Neural-network predictions for real and hypothetical materials (not first-principles results).

Ge41Sb13Te46 glass by ML-r²SCAN+D3 (remark: a learned potential made the glass) -> ΔEf 0.07 eV atom⁻¹